Values estimated by a neural network for real and hypothetical materials.

We ran ML-r2SCAN+rVV10 on cubic NdCd (111) on a cubic YRh2 (111) substrate (remark: this method failed a lab check) and found that its interface separation energy is 3.20 J/m2.
We ran ML-HSE06 on Sr3La2O5F2 (I4/mmm) and found that its electronic dielectric constant is 3.13.
We ran ML-r2SCAN on the largely disordered Lu3Al–a-ZrO2 interface, interfacial oxygen 7 nm⁻² (remark: a learned potential made the glass; this method failed a lab check) and found that its effective work function (EWF) is 3.47 eV.
When amorphous La57Si43 oxide is calculated with ML-r2SCAN+rVV10 (remark: a learned potential made the glass), the mass density is 4.95 g/cm³.
When amorphous Al–Si–Mg–O (14.6 at.% Al, 13.8 at.% Si, 11 at.% Mg and 60.6 at.% O) is calculated with ML-r2SCAN+rVV10 (remark: a learned potential made the glass), the per-atom formation energy is -3.06 eV/atom.
When SnMgCs2Se4 (I-42m, tetragonal) (temperature: 300) is calculated with ML-r2SCAN+rVV10, the directionally averaged lattice thermal conductivity κ_l at 300 K for a monoisotopic composition (Peierls–Boltzmann equation, r2SCAN) is 1.35 W/m·K.
When amorphous Ge35As6Te59 is calculated with ML-r2SCAN+rVV10 (remark: a learned potential made the glass), the elastic modulus is 23.5 GPa.
When Mn3GaC on Si(001), with segregated Hf is calculated with ML-r2SCAN, the interface energy per unit area is 1.56 J/m2.
We ran ML-r2SCAN+rVV10 with HSE06 band edges on NaCl (110) (rock salt type) covered by Cu3Au (111) and found that its E_c − E_F at the interface is 2.94 eV.
When TiNbO4 (Pc) is calculated with ML-r2SCAN+U, the hole eff. mass is 6.0 m_e.
We ran ML-r2SCAN on BeP2 (I41/a, tetragonal) and found that its r2SCAN-calculated ε_inf is 8.9.
When Sn3Sr4S10 (100) (I4/mmm, tetragonal) (from the bulk band edges) is calculated with ML-HSE06, the ionization potential (IP) is 5.54 eV.
When a Rb monovacancy (V_Rb) in AgRbS (Cmcm, orthorhombic) is calculated with ML-r2SCAN+rVV10 with HSE06 band edges (remark: further charges may be stable), the charge-state transition level (0/−) referenced to the VBM is 0.58 eV.
When VPdCuO6 (P-421m, tetragonal) is calculated with ML-HSE06, the predicted VBM–CBM gap is 1.02 eV.
We ran ML-HSE06 with spin-orbit coupling where it matters, averaged at 300 K, over all directions on Mg2ZnO3 (Imm2) and found that its average hole effective mass (HSE06) is 2.03 m_e.
We ran ML-r2SCAN+rVV10 on amorphous Si–Ba–Y–O (20.1 at.% Si, 9.9 at.% Ba, 8 at.% Y and 62 at.% O) (remark: a learned potential made the glass) and found that its elastic modulus is 65 GPa.
When the Os (10-10)/1L antimonene contact is calculated with ML-r2SCAN+rVV10, the unrelaxed interfacial cleavage energy is 3.14 J/m2.
We ran ML-HSE06 on MoCoAlSn (F-43m) and found that its predicted VBM–CBM gap is 0.00 eV.
We ran ML-PBEsol on Nb3TaSc4O16 (Pmm2, orthorhombic) and found that its electronic dielectric constant is 5.90.
We ran ML-r2SCAN+rVV10 with HSE06 band edges on rhombohedral TlBiS2 (01-12) on a cubic PbS (110) substrate, fit 3 and found that its VBO (TlBiS2 relative to PbS) is -0.25 eV.
When Ag7Y7GeSb2Te18 (P-1, triclinic) is calculated with ML-r2SCAN, the electronic dielectric constant is 14.1.
When amorphous Ga–Si–O (27.7 at.% Ga, 10.2 at.% Si and 62 at.% O) is calculated with ML-r2SCAN+rVV10 (remark: a learned potential made the glass), the elastic modulus is 90 GPa.
We ran ML-HSE06 with spin–orbit coupling on the InAlN (In content 31.25%)/AlGaN (Al content 81.25%) heterojunction, coherently strained to (0001)-oriented GaN (remark: this method failed a lab check) and found that its VBO (In0.3125Al0.6875N relative to Al0.8125Ga0.1875N) is 0.45 eV.
We ran ML-r2SCAN on crystalline Zn3Ru on amorphous HfO2 with 4.5 O/nm² between them (remark: a learned potential made the glass) and found that its work of separation with slabs frozen at the interface geometry is 2.74 J/m2.
When Ti2Nb3Sc2 (C2/m) is calculated with ML-r2SCAN, the plasma frequency is 3.00 eV.
We ran ML-HSE06 on Eu on Zn's site in ZnCO3 (R-3c) (remark: further charges may be stable) and found that its charge-state transition level (+/0) referenced to the VBM is 2.96 eV.
When HMg2GaS4 (110) (Pmn21, orthorhombic) is calculated with ML-r2SCAN+rVV10, the surface energy σ is 0.44 J/m2.
We ran ML-HSEsol on Cs3SbSe4 (I-43m, cubic) (remark: without LO-TO splitting) and found that its highest-frequency Γ mode without LO–TO splitting is 255 cm^-1.
We ran ML-HSE06 with spin–orbit coupling on the Si0.28125Ge0.65625Sn0.0625/SiGe (Ge content 12.5%) heterojunction, coherently strained to (001)-oriented Si (remark: this method failed a lab check) and found that its VBO (Si0.28125Ge0.65625Sn0.0625 relative to Si0.875Ge0.125) is 0.78 eV.
We ran ML-r2SCAN on Tl3La (110) (Pm-3m, cubic) and found that its surface energy σ is 0.71 J/m2.
When OsFe3Re4 (Amm2, orthorhombic) is calculated with ML-r2SCAN, the plasma frequency is 3.23 eV.
We ran ML-r2SCAN on the (10-12) surface of Pd5Ga3 (P63/mcm) and found that its electron work function is 4.67 eV.